# Output of a DFT surrogate for materials that may not exist

compound; theory; remark; Schottky barrier height for electrons [eV]
P63/mmc NiSb(0001) on P42/mnm MnF2(100); ML-r²SCAN+rVV10 with HSE06 band edges; this method failed a lab check; 2.4
LaNi3 on Si(111), with segregated Ge; ML-r²SCAN with HSE06 band edges; this method failed a lab check; 0.4